Surrogate-model predictions

formula	space group	case	method	stabilization energy of the pair in Bi_Si(-1) + S_C(+2) → Bi_Si–S_C(+1) [eV]
4H-SiC	P63mc	bismuth in place of one silicon atom paired with sulfur on the carbon site	ML-estimated HSE06	1.43